Estimates, from a fitted model

For each compound: ML-estimated lattice contribution to the thermal conductivity [W/(m K)]; ML-estimated incompressibility [gigapascals]; ML-estimated room-temperature thermal conductivity [W m⁻¹ K⁻¹]; ML-estimated volume per atom [Å³/atom]
Ta₀.₈₁Ca₀.₀₅Co₀.₉₅Sb = 2.87 155 3.89 17.63
Ag₃SbP₇ = 1.60 64 1.60 20.2
BaCuSb (space group P6₃/mmc, No. 194) = 2.64 49.0 2.55 28.8
TbAlTe = 4.35 55 10.4 26.0
Al0.6Fe1.4O3 = 10.5 206 9.6 10.03
Mg2ZnAs2 = 1.88 55 2.38 20.5
Nb0.85Co0.95Ge0.05Sb = 3.89 153 6.6 17.54
ZrCo₀.₉₆Ir₀.₀₄Sb = 12.3 137 14.9 18.56
BaCu₂P₂ = 2.76 65 14.7 19.10
SnSeO (space group P3̄m1, No. 164) = 5.4 51 5.7 19.37
As2TeNi (space group P4/nmm) = 4.53 59 13.9 20.1
Eu0.96Fe3.8Os0.2Sb11.94 = 1.54 88 1.63 22.6
AgGaSeO = 0.79 58 1.10 18.27
Yb0.94Ru0.16Fe3.84Sb12.07 = 1.20 90 1.43 22.2
RuFeSr₆ = 1.07 18.8 0.94 40.7
HfErAs = 8.2 101 10.1 21.4
Mn₃AlSb₃ = 2.59 42.0 3.92 23.4
Zn₀.₁₁InAg₀.₈₉Se₂ = 0.413 46.4 0.73 26.6
Sn3Bi6Se13 = 0.75 42.2 0.83 27.7
CuGdSeO = 2.03 90 2.04 16.81
Nb₀.₈Co₀.₉₄Cr₀.₀₆Sb = 3.61 145 4.96 17.64
YbZn₂Bi₂ = 2.15 46.0 1.92 27.3
SiClS3 = 2.75 11.9 1.94 25.1
Mo5N2 (space group C2/c) = 11.7 318 18.7 12.37